# Surrogate-model predictions for possibly hypothetical materials

We ran ML-r²SCAN on the (01-12) surface of NbY6 (R-3m) and found that its γ_surf is 1.06 J/m².
We ran ML-r²SCAN on the (210) surface of IrCuSi (Pnma) and found that its vacuum work function is 5.00 eV.